Estimated by a model fitted to DFT

compound; symmetry; system; method; remark; result
HfO2; Pca21; O interstitial adjacent to La substituting for Hf; surrogate HSE06; -; energy released by the reaction La_Hf(-1) + O_i(0) → La_Hf–O_i(-1) 0.5 eV
α-Al2O3; R-3c; extra, interstitial K atom beside a Cu atom at an interstitial site; ML-estimated HSE06; -; binding energy (positive if they attract) (Cu_i(+3) + K_i(+1) → Cu_i–K_i(+4)) -0.87 eV
β-Ga2O3; C2/m; one Si atom in place of a host Ga atom with the Cl interstitial as its nearest neighbour; ML-predicted HSE06; -; binding energy (positive if they attract) (Fermi level at mid-gap) -0.39 eV
silicon; -; P on the Si sublattice directly beside one C atom in place of a host Si atom; estimated HSE06; -; binding energy (positive if they attract) (C_Si(0) + P_Si(+1) + 2 e⁻ → C_Si–P_Si(-1)) 0.17 eV
α-quartz SiO2; -; Hf-on-Si substitution paired with the As_Si substitutional defect at nearest-neighbour distance; surrogate HSE06; shallow levels aren't counted; distance of the +1/-1 level below the conduction band 3.66 eV
ZrO2; P42/nmc; S_O + V_O complex with charge 0, tetragonal; ML-r2SCAN; -; migration barrier 3.38 eV
HfZrO4; Pc; nearest-neighbor pair of Ca substituting for Zr and Ca substituting for Hf, an ordered alloy; surrogate HSE06; shallow levels aren't counted; location of ε(+1/0) above the valence band edge 0.52 eV
wurtzite AlN; -; complex of As at a N site and substitutional C on the N sublattice; ML-HSE06; -; neutral binding energy 0.74 eV
bulk hexagonal BN; -; Ge on B's site next to a vacancy of N; ML-HSE06; shallow levels aren't counted; location of ε(0/-1) above the valence band edge 4.26 eV
zircon (ZrSiO4); -; Cu on the Si site paired with Lu in place of one Zr atom; ML-estimated HSE06; shallow levels aren't counted; transition level above valence band (+1/0) 0.18 eV
germanium; -; F occupying one Ge site and the Se-on-Ge substitution side by side; estimated HSE06; shallow levels aren't counted; transition level for 0/-1 relative to the VBM 0.7 eV
4H-SiC; -; W occupying one C site immediately neighbouring the V_Si defect; ML-predicted HSE06; -; fixed-charge binding energy for W_C(+1) + v_Si(-1) → W_C–v_Si(0) 5.47 eV